Estimates for ideal, clean interfaces

tetragonal RuO₂(100) on orthorhombic GeSe(100)
functional: surrogate r²SCAN+rVV10
remark: this method failed a lab check: work of separation
separation work: 1.26 J/m2